Surrogate-model predictions

HfO2 (Pca21), complex formed by interstitial Hf and a Ni interstitial defect
functional: ML-estimated HSE06 hybrid DFT
Eb (Hf_i[4+] + Ni_i[0] → (Hf_i–Ni_i)[4+], positive if bound): 0.45 eV

corundum (Al2O3), complex formed by Li replacing Al and Te replacing O
functional: estimated HSE06 hybrid DFT
Eb (Li_Al[2-] + Te_O[+] → (Li_Al–Te_O)[-], positive if bound): 1.96 eV